Task: estimate the ML-HSE06 + SOC result for the junction between Si$_{0.90625}$Ge$_{0.09375}$ and Si$_{0.53125}$Ge$_{0.46875}$, (001) orientation, at the in-plane lattice constant of Si$_{0.125}$Ge$_{0.875}$ (remark: this method failed a lab check).
Answer: conduction band discontinuity ΔE$_{c}$ (positive if higher in Si$_{0.53125}$Ge$_{0.46875}$) 0.3 eV

Q: What does ML-r²SCAN+rVV10 with HSE06 band edges give for tungsten disilicide (001) (I4/mmm) on top of calcium selenide (100) (Fm$\bar{3}$m) (remark: this method failed a lab check)?
A: The Φ$_{Bn}$ is 1.2 eV.

Q: What does ML-r²SCAN+U and HSE06 give for MgMn2CdO6 [P2]?
A: The ε$_{inf}$ is 5.6.

Q: What does ML-r²SCAN with HSE06's shift give for amorphous Si73Ti14Al8Au5 oxide (remark: a learned potential made the glass; this method failed a lab check)?
A: The predicted Tauc band gap is 4.7 eV.

Task: estimate the ML-r²SCAN+rVV10 with HSE06 band edges result for barium carbonate (100) (Pnma) on zirconia (111) (Fm$\bar{3}$m).
Answer: valence band discontinuity ΔE$_{v}$ (positive if higher in BaCO$_{3}$) -0.1 eV

Task: estimate the ML-r²SCAN with HSE06 band edges result for $\mathrm{V_{Pt}}$ in ScPtP [F$\bar{4}$3m] (under the most favorable growth conditions for the defect) (remark: further charges may be stable).
Answer: defect formation energy with E$_{F}$ halfway between the VBM and CBM 0.5 eV

Task: estimate the ML-HSE06 + SOC result for the junction between indium phosphide and Cd$_{0.375}$Mg$_{0.625}$Se, (001) orientation, at the in-plane lattice constant of InP (remark: this method failed a lab check).
Answer: conduction band discontinuity ΔE$_{c}$ (positive if higher in Cd$_{0.375}$Mg$_{0.625}$Se) 0.3 eV

Q: What does ML-r²SCAN give for CaReF$_{9}$ [R$\bar{3}$c] (remark: without LO-TO splitting)?
A: The highest Γ-point phonon frequency is 748 cm⁻¹.

Task: estimate the ML-r²SCAN with hybrid band edges result for amorphous Ti0.8La0.2S1.9 on monolayer MoS2 (remark: a learned potential made the glass; this method failed a lab check).
Answer: conduction-band offset ΔE$_{c}$ (barrier for electrons) 0.7 eV

Q: What does ML-r²SCAN give for Si$_{0.62}$Hf$_{0.22}$Ba$_{0.16}$O$_{1.84}$ glass (remark: a learned potential made the glass)?
A: The ε$_{s}$ is 8.

Q: What does ML-r²SCAN+rVV10 give for Zr$_{0.83}$Ti$_{0.17}$O$_{x}$ glass (remark: a learned potential made the glass)?
A: The density (d) is 5.3 g cm⁻³.

Task: estimate the ML-r²SCANh result for Mg$_{3}$N$_{2}$ [I$\bar{4}$].
Answer: predicted energy band gap 2.7 eV

Q: What does ML-r²SCAN give for SrGd$_{2}$O$_{4}$(100) [Cmce]?
A: The IP is 4.5 eV.

Q: What does ML-BEEF-vdW, on RPBE's structures give for SrAg$_{5}$Ga$_{7}$(110) [Imm2]?
A: The adsorption energy ΔE_O calculated with the BEEF-vdW functional is -0.6 eV.

Task: estimate the ML-r²SCAN result for K$_{10}$Se$_{4}$S [I4/m].
Answer: direction-averaged phonon thermal conductivity of the isotopically pure crystal at 300 K from the Boltzmann transport equation with r2SCAN 1.7 W m-1 K-1

Task: estimate the ML-r²SCAN result for Sn$_{0.68}$Ga$_{0.26}$Zn$_{0.06}$O$_{1.81}$ glass (remark: a learned potential made the glass).
Answer: ε$_{s}$ 14

Q: What does ML-r²SCAN give for MnAlGe2 [Cmcm]?
A: The K$_{0}$ is 81 GPa.

Task: estimate the ML-HSE06 + SOC result for Si0.34375Ge0.65625/In0.5Ga0.5P0.625Sb0.375 on In0.75Ga0.25P(110) (remark: this method failed a lab check).
Answer: conduction band discontinuity ΔE$_{c}$ (positive if higher in In$_{0.5}$Ga$_{0.5}$P$_{0.625}$Sb$_{0.375}$) 0.3 eV

Q: What does ML-r²SCAN with HSE06 band edges give for TiAl2 on AlGaN2(10-10) (remark: this method failed a lab check)?
A: The Φ$_{Bn}$ is 1.4 eV.

Q: What does ML-r²SCAN+rVV10 with HSE06 band edges give for the niobium carbide (100)–1L-MoSi$_{2}$N$_{4}$ interface (remark: this method failed a lab check)?
A: The Φ$_{Bn}$ is 0.0 eV.

Q: What does ML-r²SCAN with HSE06's shift give for melt-quenched amorphous Y2O3–ZrO2–SrO (47.1 mol% Y2O3, 30.9 mol% ZrO2, 22.1 mol% SrO) (remark: a learned potential made the glass; this method failed a lab check)?
A: The predicted Tauc band gap is 5.2 eV.

Task: estimate the ML-HSE result for $\mathrm{O_{i}}$ in Ac(OH)$_{2}$Br [P2$_{1}$/m] (remark: further charges may be stable).
Answer: (0/1−) charge transition level above the VBM 2.5 eV

Task: estimate the ML-r²SCAN+rVV10 with HSE06 band edges result for tantalum diboride (10$\bar{1}$1) (P6/mmm) on top of Sr$_{2}$GeSe$_{4}$ (010) (Ama2) (remark: this method failed a lab check).
Answer: Φ$_{Bn}$ 0.8 eV

Q: What does ML-HSE06 with spin-orbit coupling where it matters, averaged at 300 K, over all directions give for ScSb$_{9}$S$_{9}$ [Pnnm] (carriers: holes)?
A: The direction-averaged hole mass from HSE06 is 0.7 m0.

Task: estimate the ML-r²SCAN+rVV10 result for Ti(0001) on ZnF2(110) (rutile structure) (remark: this method failed a lab check).
Answer: interface separation energy 2.4 J/m2

Q: What does ML-r²SCAN+rVV10 with HSE06 band edges give for $\mathrm{N_{S}}$ in WSeS [P$\bar{3}$m1] (remark: further charges may be stable)?
A: The (0/1−) charge transition level above the VBM is 0.2 eV.

Task: estimate the ML-r²SCAN result for Ag$_{2}$CdThTe$_{4}$(110) [I$\bar{4}$].
Answer: adsorption energy E$_{ads}$ of O at the r2SCAN level 0.0 eV

Task: estimate the ML-r²SCAN result for Hf$_{2}$Ti$_{3}$Zn$_{4}$(031) [Pnma].
Answer: work function φ 4.1 eV

Task: estimate the ML-r²SCAN result for La$_{2}$Al$_{2}$Ga$_{2}$Pd$_{7}$Pt$_{3}$(21$\bar{1}$) [Pm].
Answer: surface energy 1.3 J/m2

Task: estimate the ML-r²SCAN result for Zn$_{2}$Si$_{5}$O$_{12}$(10$\bar{1}$) [P2$_{1}$].
Answer: r²SCAN adsorption energy of OH 1.2 eV

Q: What does ML-r²SCAN+rVV10 with HSE06 band edges give for copper(I) chloride (110) (F$\bar{4}$3m) on gallium nitride (11$\bar{2}$0) (P6$_{3}$mc), lattice match 2?
A: The valence band discontinuity ΔE$_{v}$ (positive if higher in CuCl) is 1.1 eV.

Task: estimate the ML-r²SCAN result for Sc$_{4}$NiZn$_{2}$B [R$\bar{3}$m].
Answer: K$_{0}$ 91 GPa